## NbIr3 on GaN(0001)
ML-r2SCAN with HSE06 band edges results
remark: this method failed a lab check
Schottky barrier Φn: 1.65 eV

## Y2Au in contact with Cd2SeTe(001)
ML-r2SCAN with HSE06 band edges results
remark: this method failed a lab check
Schottky barrier Φn: -0.31 eV